Neural-network predictions for possibly hypothetical materials (not calculations).

Formula; Theory; Mass density ρm [g/cc]
amorphous Sc50Si50 oxide; an ML model of a learned potential; 2.97